Pnma K2SO4(010) on R-3m Bi2GeTe4(0001) by ML-r²SCAN+rVV10 (remark: this method failed a lab check) → work per unit area to separate the interface into two free surfaces 0.23 J m-2